Within ML-HSE06 + spin-orbit coupling, In0.1875Al0.8125N/In0.125Al0.3125Ga0.5625N on GaN(0001) (remark: this method failed a lab check) is found to have a hole barrier from the first layer into the second of -0.2 eV.
the interface of InGaAs (In fraction 0.875) with InGaP (In fraction 0.6875), strained to In0.5625Ga0.4375As (001) was studied in ML-HSE06 + spin-orbit coupling (remark: this method failed a lab check), where its hole barrier from the first layer into the second equals 0.4 eV.
Within ML-HSE06 + spin-orbit coupling, the interface of In0.0625Al0.0625Ga0.875P with Al0.1875Ga0.8125P0.875Sb0.125, strained to GaP (001) (remark: this method failed a lab check) is found to have a hole barrier from the first layer into the second of -0.4 eV.
the interface of In0.0625Al0.25Ga0.6875N with MgZnO (Mg fraction 0.375), strained to In0.3125Al0.6875N (0001) was studied in ML-HSE06 + spin-orbit coupling (remark: this method failed a lab check), where its hole barrier from the first layer into the second equals 0.2 eV.
Within ML-HSE06 + spin-orbit coupling, Zn0.1875Cd0.8125S0.625Se0.375/Hg0.3125Zn0.6875S0.6875Se0.3125 on AlAs(001) (remark: this method failed a lab check) is found to have a hole barrier from the first layer into the second of -0.1 eV.
Within ML-HSE06 + spin-orbit coupling, In0.75Al0.25As/In0.3125Ga0.6875As0.1875Sb0.8125 on InAs(001) (remark: this method failed a lab check) is found to have a hole barrier from the first layer into the second of -0.7 eV.
the interface of AlAsSb (Sb fraction 0.75) with In0.0625Ga0.9375As0.25Sb0.75, strained to GaSb (110) was studied in ML-HSE06 + spin-orbit coupling (remark: this method failed a lab check), where its hole barrier from the first layer into the second equals -0.5 eV.
Within ML-HSE06 + spin-orbit coupling, the interface of HgCdS (Hg fraction 0.1875) with InAsP (P fraction 0.75), strained to InAs (001) (remark: this method failed a lab check) is found to have a hole barrier from the first layer into the second of -0.7 eV.
Within ML-HSE06 + spin-orbit coupling, the interface of AlAs with SiGe (Ge fraction 0.0625), strained to GaAs0.6875P0.3125 (110) (remark: this method failed a lab check) is found to have a hole barrier from the first layer into the second of -0.4 eV.
the interface of AlP with HgZnSe (Hg fraction 0.0625), strained to In0.27Ga0.73As (001) was studied in ML-HSE06 + spin-orbit coupling (remark: this method failed a lab check), where its hole barrier from the first layer into the second equals 0.1 eV.
Within ML-HSE06 + spin-orbit coupling, the interface of ZnTe with Al0.375Ga0.625As0.375Sb0.625, strained to InAs (001) (remark: this method failed a lab check) is found to have a hole barrier from the first layer into the second of -0.5 eV.
Within ML-HSE06 + spin-orbit coupling, In0.3125Al0.6875As0.6875Sb0.3125/In0.375Al0.625As0.1875Sb0.8125 on GaSb(001) (remark: this method failed a lab check) is found to have a hole barrier from the first layer into the second of -0.3 eV.
the interface of InGaAs (In fraction 0.875) with In0.1875Al0.8125As0.5Sb0.5, strained to GaSb (001) was studied in ML-HSE06 + spin-orbit coupling (remark: this method failed a lab check), where its hole barrier from the first layer into the second equals 0.0 eV.
In0.5625Ga0.4375As/Zn0.5625Cd0.3125Mg0.125S0.3125Se0.4375Te0.25 on InP(001) was studied in ML-HSE06 + spin-orbit coupling (remark: this method failed a lab check), where its hole barrier from the first layer into the second equals 0.7 eV.
Within ML-HSE06 + spin-orbit coupling, In0.1875Ga0.8125P0.1875Sb0.8125/Cd0.6875Mg0.3125S on ZnSe0.5Te0.5(001) (remark: this method failed a lab check) is found to have a hole barrier from the first layer into the second of 2.3 eV.
the interface of Ge with SiGe (Ge fraction 0.15625), strained to Si (001) was studied in ML-HSE06 + spin-orbit coupling (remark: this method failed a lab check), where its hole barrier from the first layer into the second equals 0.9 eV.
Within ML-HSE06 + spin-orbit coupling, InAs0.75P0.25/In0.625Al0.375P on GaAs(001) (remark: this method failed a lab check) is found to have a hole barrier from the first layer into the second of 0.8 eV.
the interface of InAlAs (In fraction 0.1875) with GaAsSb (Sb fraction 0.1875), strained to In0.1875Ga0.8125P (001) was studied in ML-HSE06 + spin-orbit coupling (remark: this method failed a lab check), where its hole barrier from the first layer into the second equals -0.7 eV.
the interface of In0.3125Ga0.6875As0.75Sb0.25 with InAlAs (In fraction 0.125), strained to InP (001) was studied in ML-HSE06 + spin-orbit coupling (remark: this method failed a lab check), where its hole barrier from the first layer into the second equals 0.6 eV.
Within ML-HSE06 + spin-orbit coupling, the interface of AlGaSb (Al fraction 0.4375) with InAlSb (In fraction 0.1875), strained to InP (110) (remark: this method failed a lab check) is found to have a hole barrier from the first layer into the second of 0.1 eV.
the interface of Al0.5Ga0.5As0.25Sb0.75 with In0.125Al0.1875Ga0.6875Sb, strained to GaSb (001) was studied in ML-HSE06 + spin-orbit coupling (remark: this method failed a lab check), where its hole barrier from the first layer into the second equals -0.2 eV.
the interface of InAsP (P fraction 0.625) with AlAs, strained to GaAs (001) was studied in ML-HSE06 + spin-orbit coupling (remark: this method failed a lab check), where its hole barrier from the first layer into the second equals 0.5 eV.
Within ML-HSE06 + spin-orbit coupling, the interface of InAs with InGaP (In fraction 0.5625), strained to In0.875Al0.125As (001) (remark: this method failed a lab check) is found to have a hole barrier from the first layer into the second of 0.2 eV.
the interface of GaSb with InAlAs (In fraction 0.1875), strained to In0.1875Al0.8125As (001) was studied in ML-HSE06 + spin-orbit coupling (remark: this method failed a lab check), where its hole barrier from the first layer into the second equals 1.5 eV.